Rough figures, taken from calculations and perturbed at random.

Note that the approximate r2SCAN+rVV10 with HSE06 band edges ΔEc (top layer relative to the bottom layer) for a HfSe3/PtO2 heterobilayer is 0.5 eV.
Evaluating the ΔEc (top layer relative to the bottom layer) for PbFI on Bi2Te3 with approximate r2SCAN+rVV10 with HSE06 band edges gives about 1.0 eV.
Approximate r2SCAN+rVV10 with HSE06 band edges ΔEc (top layer relative to the bottom layer) for a PtS2/PtSe2 heterobilayer: -0.35 eV.
Q: What is the approximate r2SCAN+rVV10 with HSE06 band edges ΔEc (top layer relative to the bottom layer) for SnSe2 on PbI2? A: -0.71 eV.
In the approximate r2SCAN+rVV10 with HSE06 band edges description of a LaOBr/BiTeCl heterobilayer, the ΔEc (top layer relative to the bottom layer) is about 3.15 eV.
The approximate r2SCAN+rVV10 with HSE06 band edges result for the ΔEc (top layer relative to the bottom layer) of a HfS2/Bi2Te2Se heterobilayer is 0.10 eV.
Based on approximate r2SCAN+rVV10 with HSE06 band edges, the ΔEc (top layer relative to the bottom layer) for a PtSSe/WSe2 heterobilayer is estimated at 0.2 eV.
For the ΔEc (top layer relative to the bottom layer) of a PtSSe/PtSe2 heterobilayer, approximate r2SCAN+rVV10 with HSE06 band edges yields about 0.0 eV.
This section concerns a WS2/BiTeBr heterobilayer, whose ΔEc (top layer relative to the bottom layer) in approximate r2SCAN+rVV10 with HSE06 band edges is 1.5 eV.
The approximate r2SCAN+rVV10 with HSE06 band edges value of the ΔEc (top layer relative to the bottom layer) for Mo0.75W0.25S2 on WTe2 is -0.3 eV.
The approximate r2SCAN+rVV10 with HSE06 band edges functional places the ΔEc (top layer relative to the bottom layer) for a CH/WS2 heterobilayer at 2.80 eV.
